Rough figures, taken from calculations and perturbed at random

approximate DFT-HSE06 predicts that B on Ga's site next to O on As's site in zinc-blende GaAs in F-43m has a complex binding energy for neutral defects (> 0 is attractive) of 0.08 eV.
approximate DFT-HSE06 gives the Ga(Mg)-Ti(Mg) associate in rocksalt magnesium oxide a complex binding energy for Ga(Mg)^- + Ti(Mg)^0 -> (Ga(Mg)-Ti(Mg))^- (> 0 is attractive) of 0.36 eV.
approximate DFT-HSE06 predicts that the Mg(C)-Mg(C) associate in diamond (carbon) (remark: Mg_C–Mg_C(+2) is lower with its parts further apart; Mg_C–Mg_C(+2) may not be converged; a lower state of Mg_C–Mg_C(+2) may be missing) has a complex binding energy for Mg(C)^+ + Mg(C)^+ -> (Mg(C)-Mg(C))^2+ (> 0 is attractive) of 3.57 eV.
approximate DFT-HSE06 gives the Ti(Hf)-F(i) associate in monoclinic hafnium oxide (remark: the host may rearrange around Ti_Hf–F_i(0); Ti_Hf–F_i can rearrange into a lower defect; the host may rearrange around F_i(0); F_i can rearrange into a lower defect) a complex binding energy for Ti(Hf)^0 + F(i)^0 -> (Ti(Hf)-F(i))^0 (> 0 is attractive) of 0.4 eV.
approximate DFT-HSE06 predicts that the C(S)-W(Mo) associate in 2H-molybdenum disulfide in P6_3/mmc has a complex binding energy for EF at the CBM (> 0 is attractive) of 0.04 eV.
approximate DFT-HSE06 gives the V(Si)-H(i) associate in β-silicon nitride (remark: the host may rearrange around v_Si–H_i(+1); v_Si can rearrange into a lower defect) a complex binding energy for V(Si)^0 + H(i)^+ -> (V(Si)-H(i))^+ (> 0 is attractive) of 1.94 eV.
approximate DFT-HSE06 gives the Hf(Al)-N(i) associate in wurtzite aluminum nitride a complex binding energy for Hf(Al)^+ + N(i)^+ -> (Hf(Al)-N(i))^2+ (> 0 is attractive) of -1.13 eV.
approximate DFT-HSE06 predicts that Mg on Zn's site next to N on O's site in wurtzite ZnO in P63mc has a complex binding energy for Mg(Zn)^0 + N(O)^- -> (Mg(Zn)-N(O))^- (> 0 is attractive) of -0.45 eV.
approximate DFT-HSE06 predicts that the Sr(Zr)-F(i) associate in m-zirconia (remark: Sr_Zr–F_i(0) can rearrange into a lower defect; the host may rearrange around Sr_Zr–F_i(0); Sr_Zr–F_i can rearrange into a lower defect; the host may rearrange around Sr_Zr(0); the host may rearrange around F_i(0); F_i can rearrange into a lower defect) has a complex binding energy for Sr(Zr)^0 + F(i)^0 -> (Sr(Zr)-F(i))^0 (> 0 is attractive) of 1.72 eV.
approximate DFT-HSE06 gives the P(Si)-P(Si) associate in hafnon (hafnium silicate) (remark: some electrons of P_Si–P_Si(-6) may be the host's own; P_Si–P_Si(-6) may not be converged; the host may rearrange around P_Si–P_Si(-6); some electrons of P_Si(-5) may be the host's own; P_Si(-5) may not be converged) a complex binding energy for EF at the CBM (> 0 is attractive) of -2.5 eV.
approximate DFT-HSE06 predicts that B on Ga's site next to a vacancy of Ga in wurtzite GaN in P63mc (remark: B_Ga–v_Ga can rearrange into a lower defect) has a complex binding energy for B(Ga)^0 + V(Ga)^2- -> (B(Ga)-V(Ga))^2- (> 0 is attractive) of 0.59 eV.
approximate DFT-HSE06 gives the Be(Si)-P(Si) associate in 4H-silicon carbide a complex binding energy for EF at the CBM (> 0 is attractive) of 1.05 eV.